{"compound": "Fe12RhGe3", "space_group": "Fm-3", "system": "(111) surface", "method": "ML-r²SCAN", "WF [eV]": 4.25}
{"compound": "amorphous Sn86Sc14 oxide", "method": "an ML model of a learned potential", "mass density (ρ) [g cm⁻³]": 4.55}
{"compound": "Ni2Se2Y7", "space_group": "Imm2", "method": "ML-r²SCAN", "enthalpy of formation [eV per atom]": -0.86}
{"compound": "Ag5HfSn", "space_group": "P4/mmm", "method": "ML-r²SCAN", "ħω_p [eV]": 4.43}
{"compound": "AlNi", "space_group": "P2_1/m", "system": "(100)-oriented surface", "method": "ML-r²SCAN", "surface energy γ [J/m²]": 1.88}
{"compound": "amorphous In37Bi25Si25W13 oxide", "method": "ML-r²SCAN", "remark": "a learned potential made the glass", "dielectric constant κ (static)": 14.5}
{"compound": "melt-quenched amorphous As-Te-Ti-S (36 at.% Te, 9 at.% Ti and 6 at.% S, balance As)", "method": "ML-r2SCAN+rVV10", "remark": "a learned potential made the glass", "formation energy [eV per atom]": -0.05}
{"compound": "melt-quenched amorphous lanthanum zirconium silicon oxide (Zr/(La+Zr+Si) = 0.26, Si/(La+Zr+Si) = 0.07)", "method": "ML-r2SCAN with HSE06's shift", "remark": "a learned potential made the glass; this method failed a lab check", "estimated Tauc optical gap [eV]": 5.21}
{"compound": "amorphous Si53Zr42Al5 oxide", "method": "ML-r²SCAN", "remark": "a learned potential made the glass", "dielectric constant κ (static)": 9.3}
{"compound": "Ba2GeLaN", "space_group": "P4/mbm", "system": "(001)-oriented surface", "method": "ML-r²SCAN", "surface energy γ [J/m²]": 0.50}
{"compound": "Ni2Si(100) [Pnma] on top of BaMg2Bi2(0001) [P-3m1]", "method": "ML-r2SCAN+rVV10", "remark": "this method failed a lab check", "separation work [J/m²]": 2.09}
{"compound": "Nb3Ti gate electrode on amorphous HfO2", "method": "ML-r²SCAN", "remark": "a learned potential made the glass; this method failed a lab check", "effective gate work function φm,eff [eV]": 3.69}
{"compound": "B4FeMn2", "space_group": "R32", "system": "(10-11)-oriented surface", "method": "an ML model of the study of adsorption in HSE06 (starting from r2SCAN's structures)", "H2O adsorption energy (HSE06) [eV]": -0.61}
{"compound": "GeRh5Sn2", "space_group": "Pbam", "method": "ML-r²SCAN", "ħω_p [eV]": 2.35}
{"compound": "bilayer TaMn2Te3", "method": "ML-r2SCAN+rVV10", "remark": "this method failed a lab check", "interfacial work of separation [J/m²]": 0.333}
{"compound": "Sr7Pb2Ta2N6", "space_group": "C2/c", "method": "ML-HSE", "estimated E_gap [eV]": 0.25}
{"compound": "Y3Ta7Fe6B2Mo2", "space_group": "R-3m", "method": "ML-r²SCAN", "enthalpy of formation [eV per atom]": -0.12}
{"compound": "CuLaS2", "space_group": "P2_1/c", "system": "F(S) defect, in the growth that favours it most", "method": "ML-r2SCAN with HSE06 band edges", "remark": "further charges may be stable", "defect formation energy at mid-gap [eV]": 1.40}
{"compound": "monolayer α-In2Se3 (octahedral In down) on CoSi2(111)", "method": "ML-r2SCAN+rVV10", "unrelaxed separation energy per unit area [J/m²]": 1.21}
{"compound": "melt-quenched amorphous lanthanum zirconium tellurium oxide (Zr/(La+Zr+Te) = 0.29, Te/(La+Zr+Te) = 0.17)", "method": "ML-r2SCAN+rVV10", "remark": "a learned potential made the glass", "mass density (ρ) [g cm⁻³]": 5.86}
{"compound": "Ge24Mo7P40Pt", "space_group": "P-4m2", "method": "ML-r2SCAN+rVV10", "estimated E_gap [eV]": 0.00}
{"compound": "Nb4Ta4Ti", "space_group": "I4/mmm", "system": "(112)-oriented surface", "method": "ML-r²SCAN", "r2SCAN Ead(CO) [eV]": -3.27}
{"compound": "P63/mmc Li3P(0001) on I41/amd TiO2(101)", "method": "ML-r2SCAN+rVV10 with HSE06 band edges", "valence band step from TiO2 to Li3P [eV]": 3.19}
{"compound": "BaO(001) with an Au(001) overlayer", "method": "ML-r2SCAN+rVV10", "remark": "this method failed a lab check", "ideal work of separation (W_sep) [J/m²]": 0.86}
{"compound": "BiCa2CdP", "space_group": "Cmc2_1", "system": "at 300 K", "method": "ML-r²SCAN", "κL (isotopically pure) [W m-1 K-1]": 1.34}
{"compound": "InNi2Si", "space_group": "P6_3/mmc", "method": "ML-r²SCAN", "K0 [GPa]": 148}
{"compound": "Fe3NSn", "space_group": "Pm-3m", "system": "migration of the nitrogen vacancy, path: the easiest", "method": "ML-r2SCAN on a learned potential's paths", "activation energy for migration [eV]": 2.83}
{"compound": "CuInAsO5", "space_group": "Pbam", "system": "(111) surface, from the bulk band edges", "method": "ML-r²SCAN", "ionisation energy [eV]": 6.66}
{"compound": "Nb6C5(11-1) [C2/m]/BaMg2P2(10-11) [P-3m1] contact", "method": "ML-r2SCAN+rVV10 with HSE06 band edges", "remark": "this method failed a lab check", "n-type barrier height [eV]": 0.16}
{"compound": "CCd2GeSi", "space_group": "Ibam", "method": "ML-G0W0 with spin-orbit coupling", "estimated E_gap [eV]": 0.41}
{"compound": "As4SeTe3W2", "space_group": "Pm", "system": "carriers: holes", "method": "ML-HSE06 with spin-orbit coupling where it matters, averaged at 300 K, over all directions", "direction-averaged hole mass from HSE06 [m_0]": 0.70}
{"compound": "a-SiO2/(Mo,U)Ox/a-HfO2 (Mo:U = 50:50 in the interlayer)", "method": "ML-r²SCAN", "remark": "a learned potential made the glass; this method failed a lab check; the HfO2 is largely crystalline", "gate threshold voltage shift [V]": -0.249}